{"compound": "ordered Sr0.5Ca0.5FeAsO", "space_group": "P4mm", "method": "ML-HSE06", "ion-clamped dielectric constant": 9.9}
{"compound": "Au", "system": "Ga as a dilute alloying solute", "method": "ML-r2SCAN", "impurity solution energy relative to its pure element [eV]": -0.22}
{"compound": "SrSnO3/AgTaO3 interface, strained to SrZrO3 (001)", "method": "an ML model of a dielectric-dependent hybrid+SOC", "remark": "this method failed a lab check", "valence-band edge of SrSnO3 above that of AgTaO3 [eV]": -1.05}
{"compound": "ZnS", "space_group": "F-43m", "system": "migration of the Zn vacancy, ion charge: 2, path: the easiest", "method": "ML-HSE06 on a learned potential's paths", "migration energy barrier [eV]": 1.24}
{"compound": "P31c Ge3N4(10-10) on Fm-3m PbS(100)", "method": "ML-r²SCAN+rVV10", "remark": "this method failed a lab check", "ideal work of separation (W_sep) [J/m2]": 1.31}
{"compound": "Cd0.3125Zn0.6875Se/Zn0.75Mg0.25S0.375Se0.625 interface, strained to Zn0.75Cd0.25Se (001)", "method": "ML-HSE06+SOC", "remark": "this method failed a lab check", "conduction-band edge of Zn0.75Mg0.25S0.375Se0.625 above that of Zn0.6875Cd0.3125Se [eV]": 0.42}
{"compound": "RbCdF3", "space_group": "Pm-3m", "system": "F diffusing interstitially, ion charge: -1, path: the easiest", "method": "ML-r²SCAN on a learned potential's paths", "migration energy barrier [eV]": 0.19}
{"compound": "KY(SeO3)2", "space_group": "Pnma", "method": "ML-r2SCAN", "electron effective mass m* [m_e]": 2.54}
{"compound": "LiZn2ScSe4", "space_group": "P-3m1", "system": "(0001) facet", "method": "ML-r²SCAN+rVV10", "ionization energy [eV]": 4.12}
{"compound": "LaRuAuGe2", "space_group": "P4/nmm", "method": "ML-r2SCAN", "remark": "without LO-TO splitting", "highest phonon wavenumber at q = 0 (without LO–TO splitting) [cm⁻¹]": 241}
{"compound": "SrSi8", "space_group": "P-3m1", "system": "(0001) facet", "method": "ML-r2SCAN", "surface energy per unit area [J/m2]": 1.08}
{"compound": "Cu2GaAlSe2S2", "space_group": "C2", "method": "ML-r2SCAN", "ΔHf [eV/atom]": -0.74}
{"compound": "Ba3P2O8(0001) on an orthorhombic CaSnO3(010) substrate", "method": "ML-r²SCAN+rVV10", "remark": "this method failed a lab check", "ideal work of separation (W_sep) [J/m2]": 0.98}
{"compound": "InTe2O6", "space_group": "P21/m", "method": "ML-r2SCAN", "bulk modulus B [GPa]": 64}
{"compound": "CrSi11O25", "space_group": "P2", "method": "ML-r2SCAN", "hole mass [m_e]": 13.2}
{"compound": "Fm-3m Al(100) on Pnma YScO3(001)", "method": "ML-r²SCAN+rVV10", "remark": "this method failed a lab check", "ideal work of separation (W_sep) [J/m2]": 1.55}
{"compound": "ordered HfAl0.5In0.5Sb", "space_group": "Pnma", "system": "(001) facet", "method": "ML-r2SCAN", "surface energy per unit area [J/m2]": 0.67}
{"compound": "Sr2AgF7", "space_group": "P21/c", "method": "ML-r2SCAN", "electron effective mass m* [m_e]": 11.1}
{"compound": "MnAlBO5", "space_group": "Cmcm", "method": "ML-HSE06", "ion-clamped dielectric constant": 4.59}
{"compound": "NaSr5GeSe5", "space_group": "Cm", "system": "Na_i", "method": "ML-r²SCAN with HSE06 band edges", "remark": "further charges may be stable", "ε(+/0) − Ev [eV]": 2.13}
{"compound": "CaMnCo5Sb2O15", "space_group": "P1", "method": "ML-r²SCAN+U+rVV10", "electron effective mass m* [m_e]": 5.8}
{"compound": "Bi2In4S9(001)/Sr3V2O8(0001) interface", "method": "ML-r²SCAN+rVV10 with HSE06 band edges", "valence-band edge of Bi2In4S9 above that of Sr3V2O8 [eV]": 1.65}
{"compound": "SbAsS3", "space_group": "Pnma", "system": "(001) facet", "method": "ML-r²SCAN+rVV10", "surface energy per unit area [J/m2]": 0.21}
{"compound": "Rh3Au2", "space_group": "R-3m", "system": "(10-11) surface", "method": "ML-r²SCAN+rVV10", "surface energy per unit area [J/m2]": 1.98}